Machine-learning estimates, not calculations

ML-HSE06 gives a nearest-neighbor pair of Pd replacing a Si atom and Cl on the C site in 4H-SiC (P63mc) a complex binding energy, Cl_C(+2) + Pd_Si(-1) → Cl_C–Pd_Si(+1) of 3.24 eV.